Machine-learning estimates, not calculations

We ran estimated HSE06 on the Sc-O pair (Sc<sub>Ga</sub>–O<sub>i</sub>) in wurtzite GaN and found that its binding energy (positive if they attract) (Fermi level at mid-gap) is 0.56 eV.

When the Zr-Na pair (Zr<sub>Hf</sub>–Na<sub>i</sub>) in orthorhombic HfO<sub>2</sub> (Pca2<sub>1</sub>) is calculated with ML-predicted HSE06, the binding energy (positive if they attract) (Zr_Hf(0) + Na_i(+1) → Zr_Hf–Na_i(+1)) is 0.02 eV.

When the Fe-Ti pair (Fe<sub>In</sub>–Ti<sub>In</sub>) in c-In<sub>2</sub>O<sub>3</sub> is calculated with ML-HSE06, the binding energy (positive if they attract) (Fermi level at the host's own trapped hole's level) is -0.18 eV.

We ran ML-predicted HSE06 on interstitial Cl next to interstitial H in α-Al2O3 (R-3c) and found that its binding energy (positive if they attract) (Cl_i(+1) + H_i(+1) → Cl_i–H_i(+2)) is 0.27 eV.

We ran ML-HSE06 on the As-F pair (As<sub>Si</sub>–F<sub>Si</sub>) in 4H-SiC and found that its binding energy (positive if they attract) (As_Si(+1) + F_Si(+2) → As_Si–F_Si(+3)) is -0.45 eV.

We ran surrogate HSE06 on the O-Li pair (O<sub>S</sub>–Li<sub>i</sub>) in zinc-blende ZnS (F-43m) and found that its binding energy (positive if they attract) (between neutral defects) is 0.47 eV.

When the Li-Li pair (Li<sub>i</sub>–Li<sub>i</sub>) in monoclinic Ga<sub>2</sub>O<sub>3</sub> is calculated with ML-estimated HSE06, the binding energy (positive if they attract) (Li_i(+1) + Li_i(+1) → Li_i–Li_i(+2)) is -0.19 eV.

When S interstitial migration in rhombohedral AlLaO<sub>3</sub> (R-3c) (charge state 0) is calculated with estimated HSE06, the migration barrier is 1.33 eV.

When the Zn-C pair (Zn<sub>Si</sub>–C<sub>i</sub>) in alpha-quartz SiO<sub>2</sub> is calculated with ML-HSE06, the binding energy (positive if they attract) (Zn_Si(-1) + C_i(+1) → Zn_Si–C_i(0)) is 3.86 eV.

When Si interstitial migration in bulk 2H-WS<sub>2</sub> (P6<sub>3</sub>/mmc) (charge state 0) is calculated with ML-HSE06, the migration barrier is 0.88 eV.

When the Be-Zn pair (Be<sub>C</sub>–Zn<sub>C</sub>) in cubic C (Fd-3m) is calculated with ML-HSE06, the binding energy (positive if they attract) (Be_C(0) + Zn_C(0) → Be_C–Zn_C(0)) is 5.25 eV.

When the Ba-S pair (Ba<sub>Hf</sub>–S<sub>O</sub>) in monoclinic ordered Hf<sub>0.5</sub>Zr<sub>0.5</sub>O<sub>2</sub> (Pc) (an ordered alloy) is calculated with ML-estimated HSE06 (remark: shallow levels aren't counted), the transition level below conduction band (-2/-3) is 0.01 eV.

When the In-Ti pair (In<sub>Si</sub>–Ti<sub>Hf</sub>) in zircon-type HfSiO<sub>4</sub> is calculated with estimated HSE06, the binding energy (positive if they attract) (Fermi level at mid-gap) is 0.44 eV.

When Mg on Al's site next to interstitial Ni in wurtzite AlN (P63mc) is calculated with surrogate HSE06 (remark: shallow levels aren't counted), the transition level above valence band (+1/0) is 1.82 eV.

When the complex formed by substitutional Zn on the Si site and the vanadium interstitial in β-Si<sub>3</sub>N<sub>4</sub> is calculated with ML-predicted HSE06, the binding energy (positive if they attract) (Zn_Si(-1) + vanadium_i(+2) → Zn_Si–vanadium_i(+1)) is 2.4 eV.

We ran surrogate HSE06 on Cr interstitial migration in diamond-cubic Ge (Fd-3m) (charge state +2) and found that its migration barrier is 0.62 eV.